Approximate values from a learned model for possibly hypothetical materials (not first-principles results):

compound & symmetry & method & estimated E_g [eV] \\
\hline
Ca4La5Cd6B3P3Rh9 & P-3m1, trigonal & ML-DFT (r2SCAN) & 0.00 \\
Mg(ClO4)2·2H2O & C2/m & ML-r²SCAN+rVV10 & 6.67 \\